Surrogate-model predictions for materials that may not exist (not simulated directly).

[ML-r2SCAN+U] TaV7In16O16F8 (C2/m): modulus of rigidity (G) = 23.5 GPa
[ML-r2SCAN+rVV10 with HSE06 band edges] BaMoO4(112)/BaMgF4(010) heterointerface: VBM of BaMoO4 relative to BaMgF4 = 2.11 eV
[ML-r2SCAN+rVV10] I4/mmm In(101) on I4/m Ti4O5(100) (remark: this method failed a lab check): work of separation (WoS) = 1.59 J/m^2
[ML-r2SCAN meta-GGA] Mg9P4Ir3Pd8Pt12 (P4/mmm): incompressibility = 180 GPa
[ML-r2SCAN+rVV10 with HSE06 band edges] monolayer α-In2Se3 (tetrahedral In down)/Cu(110) interface (remark: this method failed a lab check): Φ_Bn = 0.17 eV
[ML-r2SCAN+rVV10] amorphous Y75Nb25 oxide (remark: a learned potential made the glass): Young's modulus E = 110 GPa
[ML-r2SCAN meta-GGA] FeNi2As2Ru (110) (F-43m): WF = 4.66 eV
[ML-r2SCAN+rVV10] Ag2Rb3Cs3Te4 (P-1): ε_s = 7.8
[ML-r2SCAN with HSE06 band edges] CaGeSiO5 (C2/c), Al_Ge defect (remark: further charges may be stable): trap level E_t − E_v (0/1-) = 1.58 eV
[ML-GGA-PBEsol] OsZr2Te (P63/mmc): incompressibility = 130 GPa
[ML-r2SCAN+rVV10 with HSE06 band edges] HgBaSe2 (Pmc21), Sr_Hg defect, growth conditions giving the lowest defect formation energy (remark: further charges may be stable): formation energy with the Fermi level at midgap = 0.93 eV
[ML-r2SCAN meta-GGA] Cu2BaSiSeS3 (P1): directionally averaged lattice thermal conductivity κ_l at room temperature for a monoisotopic composition (Peierls–Boltzmann equation, r2SCAN) = 0.88 W/(m·K)
[ML-r2SCAN meta-GGA] Mg4LaSr3 (102) (P4/mmm): surface energy γ = 0.63 J/m^2
[ML-r2SCAN meta-GGA] Al2O3 covered by crystalline IrSc, interfacial oxygen 2 nm⁻² (remark: a learned potential made the glass; this method failed a lab check): effective gate work function φ_m,eff = 3.80 eV
[ML-GGA-PBEsol] GaInRb2F6 (Fm-3m): high-frequency relative permittivity = 2.79
[ML-r2SCAN meta-GGA] RhNiScGe2 (I-4m2): modulus of rigidity (G) = 50 GPa
[an ML model of a dielectric-dependent hybrid + SOC] NaTaO3/KTaxSb1−xO3 (x = 0.25) heterojunction on Sr0.5Pb0.5Hf0.25Ti0.75O3(001) (remark: this method failed a lab check): CBM of KTa0.25Sb0.75O3 relative to NaTaO3 = -1.38 eV
[ML-r2SCAN with HSE06 band edges] CsBH4 (cesium tetrahydridoborate) (P42/nmc), Va_H defect (remark: further charges may be stable): trap level E_t − E_v (1+/0) = 3.47 eV
[ML-r2SCAN meta-GGA] La3KS4 (P63/mmc): ΔE_f = -2.29 eV atom⁻¹
[ML-r2SCAN+rVV10 on a learned potential's paths] defect chalcopyrite zinc indium selenide, Zn vacancy (Va_Zn) diffusion, ion charge: 2, path: the easiest: E_m = 1.43 eV
[ML-r2SCAN meta-GGA] α-Ga2O3(11-20)–RuO2 interface: interfacial energy γ = 1.21 J/m^2
[ML-r2SCAN meta-GGA] HfO2 covered by Mg3Be (remark: a learned potential made the glass): W_sep (unrelaxed) = 2.03 J/m^2
[ML-r2SCAN meta-GGA] Mn3Ti2O10 (C2/m): ΔE_f = -2.44 eV atom⁻¹
[an ML model of a dielectric-dependent hybrid + SOC] BaTiO3/SrZrxTi1−xO3 (x = 0.25) heterojunction on SrSnO3(001) (remark: this method failed a lab check): VBM of BaTiO3 relative to SrZr0.25Ti0.75O3 = 0.27 eV